Estimated by a model fitted to DFT

crystal, space group, case, method, remark, result
SrTiO₃, I4/mcm, "phosphorus hopping between interstitial positions, tetragonal, q = +1", surrogate r2SCAN meta-GGA, -, migration barrier 1.34 eV
wurtzite AlN, P63mc, C on N's site next to Sn on Al's site, ML-predicted HSE06 hybrid DFT, shallow levels aren't counted, transition level below conduction band (0/-2) 0.34 eV